Machine-learning estimates, not calculations

{"compound": "fcc Pt(100) on top of orthorhombic Sc2Se3(001)", "method": "estimated r2SCAN+rVV10", "remark": "this method failed a lab check: work of separation", "work of separation per unit area [J m-2]": 1.8}
{"compound": "rock-salt HoS(100) on top of monoclinic Pt3Si(10-1)", "method": "estimated r2SCAN+rVV10", "work of separation per unit area [J m-2]": 2.3}
{"compound": "Pt3Sn(111)/diamond-type C(001) stack", "method": "estimated r2SCAN+rVV10", "remark": "this method failed its lab check", "interface separation energy [J m-2]": 3.1}
{"compound": "chalcopyrite CuAlTe2(110) on top of cubic PbSe(110)", "method": "estimated r2SCAN+rVV10", "work of separation per unit area [J m-2]": 0.9}
{"compound": "P21/c MoO2(10-1) on P42/mnm MgF2(110)", "method": "estimated r2SCAN+rVV10", "remark": "this method failed a lab check: work of separation", "work of separation per unit area [J m-2]": 1.1}
{"compound": "cubic TaC(100) on top of L12 NbRh3(110)", "method": "estimated r2SCAN+rVV10", "work of separation per unit area [J m-2]": 3.4}
{"compound": "CsCl-type TmTl(110) on top of chalcopyrite CuBS2(101)", "method": "estimated r2SCAN+rVV10", "remark": "this method failed a lab check: work of separation", "work of separation per unit area [J m-2]": 2}
{"compound": "P63/mmc Hf2S(0001) on I-42d SiO2(101)", "method": "estimated r2SCAN+rVV10", "remark": "this method failed a lab check: work of separation", "work of separation per unit area [J m-2]": 3}
{"compound": "β-W(110) on top of bcc Li(110)", "method": "estimated r2SCAN+rVV10", "work of separation per unit area [J m-2]": 2.4}
{"compound": "cubic Ca(100) on top of C15 YPt2(110)", "method": "estimated r2SCAN+rVV10", "work of separation per unit area [J m-2]": 2.8}
{"compound": "tetragonal Pt3Ge(101) on top of MAX-phase Zr2InN(0001)", "method": "estimated r2SCAN+rVV10", "work of separation per unit area [J m-2]": 5.2}
{"compound": "cubic Co2MnSi(110) on top of orthorhombic Rb2ZnCl4(001)", "method": "estimated r2SCAN+rVV10", "remark": "this method failed a lab check: work of separation", "work of separation per unit area [J m-2]": 0.4}
{"compound": "tetragonal TaP(103) on top of orthorhombic BaPd(010)", "method": "estimated r2SCAN+rVV10", "work of separation per unit area [J m-2]": 1.4}
{"compound": "chalcopyrite MgGeAs2(001) on top of δ-UO3(100)", "method": "estimated r2SCAN+rVV10", "work of separation per unit area [J m-2]": 1.5}
{"compound": "tetragonal WSi2(110) on top of C15 YRh2(100)", "method": "estimated r2SCAN+rVV10", "work of separation per unit area [J m-2]": 3.7}
{"compound": "cubic C(110) on top of cubic RbBr(110)", "method": "estimated r2SCAN+rVV10", "work of separation per unit area [J m-2]": 0.4}
{"compound": "I41/amd Sn(100) on P63/mmc MnSb(10-10)", "method": "estimated r2SCAN+rVV10", "work of separation per unit area [J m-2]": 1}
{"compound": "orthorhombic LaInO3(100) on top of cubic ZnSe(110)", "method": "estimated r2SCAN+rVV10", "work of separation per unit area [J m-2]": 1.1}
{"compound": "orthorhombic HfSi(210) on top of C15 HfMo2(100)", "method": "estimated r2SCAN+rVV10", "work of separation per unit area [J m-2]": 4.6}
{"compound": "hexagonal Zr(10-10) on top of orthorhombic Ca2Ge(001)", "method": "estimated r2SCAN+rVV10", "remark": "this method failed a lab check: work of separation", "work of separation per unit area [J m-2]": 1.7}
{"compound": "P3121 GaAsO4(01-12) on I-42d SiO2(001)", "method": "estimated r2SCAN+rVV10", "work of separation per unit area [J m-2]": 2.5}
{"compound": "tetragonal CdAs2(110) on top of tetragonal SnO2(100)", "method": "estimated r2SCAN+rVV10", "work of separation per unit area [J m-2]": 0.8}
{"compound": "F-43m AlAs(110) on P63/mmc BaAgSb(10-10)", "method": "estimated r2SCAN+rVV10", "work of separation per unit area [J m-2]": 0.6}
{"compound": "Fm-3m LuS(100) on P63/mmc TiSe(10-10)", "method": "estimated r2SCAN+rVV10", "work of separation per unit area [J m-2]": 0.8}
{"compound": "orthorhombic SrH2(100) on top of cubic AlAs(111)A", "method": "estimated r2SCAN+rVV10", "work of separation per unit area [J m-2]": 1.5}
{"compound": "hexagonal Ru(10-10) on top of TaN(11-20) [P-6m2]", "method": "estimated r2SCAN+rVV10", "work of separation per unit area [J m-2]": 4.4}
{"compound": "cubic YZn(111) on top of cubic RuAl(110)", "method": "estimated r2SCAN+rVV10", "work of separation per unit area [J m-2]": 3.4}
{"compound": "hexagonal Hf5Ge3(10-10) on top of tetragonal NbPd3(001)", "method": "estimated r2SCAN+rVV10", "work of separation per unit area [J m-2]": 4.6}
{"compound": "orthorhombic RuB2(001) on top of orthorhombic Sr2Sn(001)", "method": "estimated r2SCAN+rVV10", "remark": "this method failed a lab check: work of separation", "work of separation per unit area [J m-2]": 2.2}
{"compound": "Fe(110)/Sr-terminated SrMoO3(001) stack", "method": "estimated r2SCAN+rVV10", "remark": "this method has passed no lab check, and failed one on pairs that react", "interface separation energy [J m-2]": 1.4}
{"compound": "monoclinic ScAl3N4(010) [wurtzite (11-20)] on top of orthorhombic TlF(100)", "method": "estimated r2SCAN+rVV10", "work of separation per unit area [J m-2]": 0.7}
{"compound": "Cmc21 WP2(021) on I41md NbP(101)", "method": "estimated r2SCAN+rVV10", "work of separation per unit area [J m-2]": 2.3}